Calculated results with some random noise added

According to approximate HSE06, the Y_Hf-Cu_i pair in monoclinic HfO2 has an energy released by the reaction Y_Hf(-1) + Cu_i(+2) → Y_Hf–Cu_i(+1) of 0.8 eV.